Estimated by a model fitted to DFT

Calculations on HfIr<sub>3</sub>(111) [Pm-3m] on top of SnO<sub>2</sub>(101) [P4<sub>2</sub>/mnm] with ML-estimated r2SCAN+rVV10 (remark: this method failed a lab check: work of separation) yield a work of separation of 3 J/m^2.